Estimates for ideal, clean interfaces

## Li₃Sb (100)/Si (111) interface
ML-predicted r²SCAN+rVV10 results
interfacial work of separation: 1.81 J m⁻²

## TiO (201̄)/NaCl (100) interface
ML-predicted r²SCAN+rVV10 results
remark: this method failed a lab check: work of separation
interfacial work of separation: 0.61 J m⁻²

## MgBr₂ (0001)/LiC (101) interface
ML-predicted r²SCAN+rVV10 results
interfacial work of separation: 0.21 J m⁻²

## SrIn₂P₂ (0001)/SrBiO₃ (011) interface
ML-predicted r²SCAN+rVV10 results
interfacial work of separation: 1.3 J m⁻²

## CuSbS₂ (001)/LaN (100) interface
ML-predicted r²SCAN+rVV10 results
interfacial work of separation: 1.14 J m⁻²

## P63/mmc Ru(10-10) on R3m NiS(11-20)
ML-predicted r²SCAN+rVV10 results
interfacial work of separation: 3.23 J m⁻²

## Fd-3m YRh2(100) on I4/mcm Hf2Si(101)
ML-predicted r²SCAN+rVV10 results
interfacial work of separation: 4.18 J m⁻²

## P-6m2 WC(11-20) on P-3m1 Sm2O2S(01-11)
ML-predicted r²SCAN+rVV10 results
remark: this method failed a lab check: work of separation
interfacial work of separation: 1.73 J m⁻²

## ZrTe₃ (001)/HgCdO₂ (111̄) interface
ML-predicted r²SCAN+rVV10 results
remark: this method failed a lab check: work of separation
interfacial work of separation: 0.44 J m⁻²

## Ni (111)/hexagonal La (0001) interface
ML-predicted r²SCAN+rVV10 results
interfacial work of separation: 3.5 J m⁻²

## PdGe (111)/Nb₂Se₃ (101̄) interface
ML-predicted r²SCAN+rVV10 results
interfacial work of separation: 1.06 J m⁻²

## I41/amd LuVO4(110) on I-42d MgGeP2(100)
ML-predicted r²SCAN+rVV10 results
interfacial work of separation: 0.89 J m⁻²

## I-42m Cu2CdSnTe4(103) on R-3m RbSmO2(0001)
ML-predicted r²SCAN+rVV10 results
interfacial work of separation: 0.54 J m⁻²

## Cmcm YSi(010) on P-3c1 Mg4Ta2O9(0001)
ML-predicted r²SCAN+rVV10 results
remark: this method failed a lab check: work of separation
interfacial work of separation: 1.27 J m⁻²

## Au (100)/MgRh₂O₄ (110) interface
ML-predicted r²SCAN+rVV10 results
remark: this method failed a lab check: work of separation
interfacial work of separation: 2.03 J m⁻²

## Ar (111)/KBrO₃ (112̄0) interface
ML-predicted r²SCAN+rVV10 results
interfacial work of separation: 0.11 J m⁻²

## I4/mcm W5Si3(101) on P-3m1 Ta2C(01-11)
ML-predicted r²SCAN+rVV10 results
interfacial work of separation: 4.68 J m⁻²

## TmAu (111)/Ba₂Nb₅O₉ (001) interface
ML-predicted r²SCAN+rVV10 results
interfacial work of separation: 2.28 J m⁻²

## Co₂AlSi₂ (112̄0)/LuPd (110) interface
ML-predicted r²SCAN+rVV10 results
interfacial work of separation: 3.26 J m⁻²

## Nb₂B₃ (111)/Ni₂In₃ (0001) interface
ML-predicted r²SCAN+rVV10 results
interfacial work of separation: 2.3 J m⁻²

## RuB₂ (100)/PtSi (101) interface
ML-predicted r²SCAN+rVV10 results
interfacial work of separation: 3.15 J m⁻²

## YI₃ (0001)/MgCl₂ (0001) interface
ML-predicted r²SCAN+rVV10 results
interfacial work of separation: 0.17 J m⁻²

## ZrRu (110)/Ru (0001) interface
ML-predicted r²SCAN+rVV10 results
interfacial work of separation: 4.68 J m⁻²

## BaCeO₃ (001)/ZnSnSb₂ (110) interface
ML-predicted r²SCAN+rVV10 results
interfacial work of separation: 1.15 J m⁻²

## Re (0001) in contact with SrO (110)
ML-predicted r²SCAN+rVV10 results
remark: this method failed a lab check: a work of adhesion's change between two substrates
interfacial work of separation: 1.42 J m⁻²

## YbSi₂ (112̄0)/CaBr₂ (100) interface
ML-predicted r²SCAN+rVV10 results
remark: this method failed a lab check: work of separation
interfacial work of separation: 0.51 J m⁻²

## Ir(001) on Mo-ended SrMoO3(001) (cubic perovskite structure)
ML-predicted r²SCAN+rVV10 results
remark: this method has passed no lab check, and failed one on pairs that react
interfacial work of separation: 3.17 J m⁻²

## Pt (001) in contact with Al-terminated Nb₂AlC (0001)
ML-predicted r²SCAN+rVV10 results
remark: this method has passed no lab check, and failed one on pairs that react
interfacial work of separation: 5.8 J m⁻²

## BaO₂ (001)/Cu₂CdSnS₄ (001) interface
ML-predicted r²SCAN+rVV10 results
interfacial work of separation: 0.52 J m⁻²

## β-Co (110)/RbCaF₃ (100) interface
ML-predicted r²SCAN+rVV10 results
remark: this method failed a lab check: work of separation
interfacial work of separation: 0.55 J m⁻²

## Mo₃Si (100)/FeP₂ (010) interface
ML-predicted r²SCAN+rVV10 results
remark: this method failed a lab check: work of separation
interfacial work of separation: 3.61 J m⁻²

## Ca (001) in contact with PtSi (011)
ML-predicted r²SCAN+rVV10 results
remark: this method has passed no lab check, and failed one on pairs that react
interfacial work of separation: 2.46 J m⁻²